Machine-learned estimates follow: all values approximate what the named method would give, and none is a calculation or measurement. Some random noise has been added.

We report the ML-r2SCAN meta-GGA dopant segregation energy for the tellurium-on-Si substitution in the interfacial region of Y₃Ge₅/Si (111) (remark: an idealized interface) as -1.27 eV.
Our ML-HSE06 hybrid DFT estimate of the trapping energy (energy released when the neutral cluster binds one more neutral interstitial) for diamond cubic Si (Fd-3m) containing an interstitial silver atom attached to a dopant-vacancy complex of composition In4V is about 1.93 eV.
The ML-r2SCAN meta-GGA segregation energy (dopant energy at the best interface site minus that inside the semiconductor) for an extra fluorine atom between lattice sites at the interface of La on Si (110) (remark: an idealized interface) is -2.99 eV.
Question: For Cd on Si's site next to vanadium on Si's site in zinc-blende SiGe (F-43m, an ordered alloy), what is the association energy (neutral pair from neutral constituents, > 0 is attractive) in ML-HSE06 hybrid DFT? Answer: 1.3 eV.
Q: What is the ML-HSE06 hybrid DFT association energy for neutral pair from neutral constituents (energy released on pairing) for Nb on B's site next to vanadium on B's site in BN (F-43m)? A: about 0.7 eV.
This section concerns Cu (001)/rock salt-type ZrC (110) with 6.4 zirconium atoms per square nanometre between film and substrate (remark: this method has passed no lab check, and failed one on pairs that react), whose relaxed separation energy per unit area in ML-r²SCAN+rVV10 is 3.1 J m-2.
Entry for Ru on Ge's site next to interstitial Fe in rutile GeO2 (P42/mnm): ML-HSE06 hybrid DFT E_bind for neutral pair from neutral constituents (energy released on pairing) = 3.52 eV.
